Machine-learning estimates, not calculations

Compound, Functional, Remark, Work of separation [J m-2]
AuSn(101̄0) [P6₃/mmc]/CaCrO₄(101) [I4₁/amd] junction, estimated r2SCAN+rVV10, this method failed a lab check: work of separation, 0.6
TaGe₂(0001) [P6₂22]/V(100) [Im3̄m] junction, estimated r2SCAN+rVV10, -, 4
Cu(110) [Fm3̄m]/Al(110) [Fm3̄m] junction, estimated r2SCAN+rVV10, -, 3.1
Pt(100) [Fm3̄m]/HfW₂(111) [Fd3̄m] junction, estimated r2SCAN+rVV10, -, 6.8
Pm-3m TiIr3(100) on P63/mcm Hf5Ge3(10-10), estimated r2SCAN+rVV10, -, 5.7
BaTiF₆(101̄0) [R3̄m]/SiO₂(001) [P4₁2₁2] junction, estimated r2SCAN+rVV10, -, 1.6
P6/mmm ScB2(0001) on R-3m PdCoO2(0001), estimated r2SCAN+rVV10, -, 6.6
GaP(110) [F4̄3m]/SrN₆(001) [Fddd] junction, estimated r2SCAN+rVV10, -, 0.6
LiPd(101̄0) [P6̄m2]/Li₂CeP₂(0001) [P3̄m1] junction, estimated r2SCAN+rVV10, this method failed a lab check: work of separation, 1.6
Co₂FeAl(111) [Fm3̄m]/CoSn(101̄0) [P6/mmm] junction, estimated r2SCAN+rVV10, -, 3.5
Mo₃B₂(100) [P4/mbm]/Y₂BiO₂(001) [I4/mmm] junction, estimated r2SCAN+rVV10, -, 2.9
NbC(001) covered by Ca(111), estimated r2SCAN+rVV10, "this method has passed no lab check, and failed one on pairs that react", 1.9
Cu₆Sn₅(100) [C2/c]/KTaO₃(110) [Pm3̄m] junction, estimated r2SCAN+rVV10, this method failed a lab check: work of separation, 0.8
I4/m Nb5Se4(100) on Pm-3m ScPt3(110), estimated r2SCAN+rVV10, -, 1.8
Sc-terminated ScB₂(0001) covered by AgMg(110), estimated r2SCAN+rVV10, "this method has passed no lab check, and failed one on pairs that react", 2.3
ZnSiO₃(110) [C2/c]/MoTe₂(0001) [P6₃/mmc] junction, estimated r2SCAN+rVV10, -, 0.4